Formula  Space group  Theory  Maximum longitudinal piezoelectric voltage coefficient [mV m/N]
TaOF3  P212121, No. 19  ML-r2SCAN  35